Machine-learning estimates, not calculations

formula; symmetry; case; method; result
SiC; P63mc; tantalum migration by the interstitial mechanism, 4H, charge +1; ML-predicted r2SCAN; diffusion barrier 2.2 eV
Al2O3; -; vacancy-assisted Ni on Al sites (with V_Al) [-2], θ-phase; ML-estimated r2SCAN; diffusion barrier 2.71 eV
β-Ga2O3; -; interstitially diffusing Cr in charge state +1; ML-predicted HSE06; migration enthalpy 0.38 eV
cuprite Cu2O; -; +3 state of mobile interstitial Sb; ML-estimated r2SCAN; energy barrier for diffusion (excluding formation) 0.97 eV